# A fitted model's guesses for real and hypothetical materials

## orthorhombic RaCuAsO4F (P212121)
ML-r²SCAN+U results
mean electron mass: 15.3 electron masses

## Ta2Co/AlGaN2(0001) interface
ML-r²SCAN with HSE06 band edges results
remark: this method failed a lab check
electron barrier: 1.05 eV

## Li2InGeO3N (Ama2)
ML-HSE06 results
energy of formation: -1.43 eV per atom

## nordenskiöldine (CaSnB2O6), neutral calcium vacancy (V_Ca), at the Ca-rich extreme
ML-r²SCAN results
defect formation energy: 12.26 eV